Machine-learning estimates, not calculations

{"compound": "CoGa(111)/LaSeF(0001) interface", "method": "estimated r2SCAN+rVV10", "remark": "this method failed a lab check: work of separation", "work of separation [J/m²]": 1.16}
{"compound": "ThO₂(110)/Dy₂O₂Te(103) interface", "method": "estimated r2SCAN+rVV10", "work of separation [J/m²]": 1.15}